# Output of a DFT surrogate for real and hypothetical materials (not calculations)

With ML-r2SCAN+U, we obtain for Fe₆Bi₂PbO₁₂ (#136) (remark: without LO-TO splitting) a highest zone-center phonon frequency of 696 cm-1.

Calculations on the GaN/Zn₀.₉₃₇₅Cd₀.₀₆₂₅O heterojunction on a (10−10) GaN substrate with ML-HSE06 with spin–orbit coupling (remark: this method failed a lab check) yield an electron barrier from the first layer into the second of -0.5 eV.

With ML-HSE, we obtain for interstitial H in Y₂W₃O₁₂ (#60) (remark: further charges may be stable) a transition level above valence band (0/-1) of 4.9 eV.

With ML-HSE, we obtain for BaGeB₂S₆ (#1) a predicted band gap of 3.5 eV.